{"compound": "(100)-oriented As4 Ge1 Mg2 Sn1 surface", "space_group": "I-4", "method": "ML-RPBE", "Ead of H using RPBE [eV]": 0.12}
{"compound": "amorphous Y20.2Si12.8Ti3.7O63.3", "method": "ML-r²SCAN", "remark": "a learned potential made the glass", "ΔE_form [eV/atom]": -3.44}
{"compound": "LiGaCl3", "space_group": "Pnma", "method": "ML-r²SCAN", "electronic contribution to the dielectric constant from r2SCAN": 3.09}
{"compound": "Mg3CuAu4", "space_group": "P4/mmm", "method": "ML-r²SCAN", "shear modulus G [GPa]": 30.5}
{"compound": "germanium/Si0.40625Ge0.59375, (001) orientation, at the in-plane lattice constant of GaAs", "method": "ML-HSE06 + SOC", "remark": "this method failed a lab check", "valence band offset Ev(Ge) − Ev(Si0.40625Ge0.59375) [eV]": 0.29}
{"compound": "CuSi on amorphous HfSiO4", "method": "ML-r²SCAN", "remark": "a learned potential made the glass", "unrelaxed work of separation [J m-2]": 0.78}
{"compound": "Pd", "space_group": "P6/mmm", "system": "Mn at infinite dilution", "method": "ML-r²SCAN", "ΔH_sol (elemental solute reference) [eV]": -1.62}
{"compound": "Ag1 Al1 Se2", "space_group": "I-42d", "system": "interstitial Al (Al_i), in the growth regime where the defect forms most readily", "method": "ML-r2SCAN+rVV10 with HSE06 band edges", "remark": "further charges may be stable", "formation energy (EF = Eg/2) [eV]": 3.37}
{"compound": "R-3m CdCN2(01-12) on P63/mmc SrCuAs(10-10)", "method": "ML-r2SCAN+rVV10", "remark": "this method failed a lab check", "work of separation [J m-2]": 0.79}
{"compound": "(201)-oriented O5 Sm2 Sn1 surface", "space_group": "Pnma", "method": "an ML model of the study of adsorption in HSE06+D4 (starting from r2SCAN's structures)", "ΔE_ads(OH) at the HSE06-D4 level [eV]": 1.22}
{"compound": "nickel monoaluminide (110) [Pm-3m] on top of titanium trialuminide (112) [I4/mmm]", "method": "ML-r2SCAN+rVV10", "remark": "this method failed a lab check", "work of separation [J m-2]": 3.24}
{"compound": "Fe3Mg on amorphous ZrO2", "method": "ML-r²SCAN", "remark": "a learned potential made the glass", "unrelaxed work of separation [J m-2]": 2.20}
{"compound": "Si1 Y1 Zn2", "space_group": "P6_3/mmc", "method": "ML-r²SCAN", "plasma energy ħω_p [eV]": 4.03}
{"compound": "arsenic(0001)/ML platinum diselenide", "method": "ML-r2SCAN+rVV10 with HSE06 band edges", "remark": "this method failed a lab check", "Schottky barrier to the conduction band [eV]": 0.42}
{"compound": "V3B2(201) [P4/mbm] on top of barium stannate (110) [Pm-3m]", "method": "ML-r2SCAN+rVV10", "remark": "this method failed a lab check", "work of separation [J m-2]": 3.00}
{"compound": "Ba1 O6 Pd1 Te1", "space_group": "P312", "method": "ML-r²SCAN", "E_form [eV/atom]": -1.49}
{"compound": "amorphous silicon-nitrogen-oxygen (72 at.% Si, 9 at.% N and 19 at.% O, ρ = 2.428 g/cm³)", "method": "ML-r2SCAN+rVV10", "remark": "a learned potential made the glass", "per-atom formation energy [eV/atom]": -0.66}
{"compound": "Ga1 N1 O1 Zn1", "space_group": "Pca2_1", "system": "F substitutional on O (F_O)", "method": "ML-r2SCAN with HSE06 band edges", "remark": "further charges may be stable", "ε(0/-1) − Ev [eV]": 2.86}
{"compound": "(11-20)-oriented As2 Ca2 Sr6 Te5 surface", "space_group": "R-3m", "method": "ML-r²SCAN", "ionization energy [eV]": 3.78}
{"compound": "ZrSi on β-Ga2O3(001)", "method": "ML-r²SCAN", "interface energy E_int [J m-2]": -1.50}
{"compound": "yttrium diboride/AlGaAs2(110) Schottky contact", "method": "ML-r2SCAN with HSE06 band edges", "remark": "this method failed a lab check", "Schottky barrier to the conduction band [eV]": 0.83}
{"compound": "Cr1 Ga1 Mn2 S4", "space_group": "P2_1/m", "system": "neutral Cr-site vacancy (V_Cr), Cr-rich", "method": "ML-r²SCAN", "formation enthalpy [eV]": 2.06}
{"compound": "C12H15FN2O4", "space_group": "C2", "method": "ML-r²SCAN", "electron effective mass m* [m₀]": 7.6}
{"compound": "FeRhSi", "space_group": "Pnma", "system": "(010) surface", "method": "ML-r²SCAN", "work function Φ [eV]": 4.68}
{"compound": "CuAu(001) [P4/mmm] on top of AlGaN2(010) [Pmc2_1] [wurtzite (10-10)]", "method": "ML-r2SCAN+rVV10", "remark": "this method failed a lab check", "work of separation [J m-2]": 2.43}
{"compound": "Ba9 Fe20 Ni4 Pb3", "space_group": "C2/m", "method": "ML-r²SCAN", "bulk elastic modulus [GPa]": 43.1}
{"compound": "Al1 Cu1 La3 Ru1 S6", "space_group": "P2_1", "method": "ML-HSE06 with spin-orbit coupling where it matters, averaged at 300 K, over all directions", "direction-averaged hole mass from HSE06 [m₀]": 2.81}
{"compound": "amorphous iron-boron-phosphorus (67 at.% Fe, 14 at.% B and 19 at.% P)", "method": "ML-r²SCAN", "remark": "a learned potential made the glass", "dens. [g/cm^3]": 6.85}
{"compound": "Ca6 Mg1 Ni1", "space_group": "R-3m", "method": "ML-r²SCAN", "plasma energy ħω_p [eV]": 3.12}
{"compound": "(010)-oriented S6 Sb2 Si1 surface", "space_group": "Pnn2", "system": "from the bulk band edges", "method": "ML-r²SCAN", "ionization energy [eV]": 6.35}
{"compound": "Cu2 In1 Sn1", "space_group": "Amm2", "method": "ML-r²SCAN", "bulk elastic modulus [GPa]": 84}
{"compound": "Be1 Lu2 O4", "space_group": "Fddd", "system": "Lu-site vacancy (V_Lu)", "method": "ML-r2SCAN with HSE06 band edges", "remark": "further charges may be stable", "ε(0/-1) − Ev [eV]": 1.14}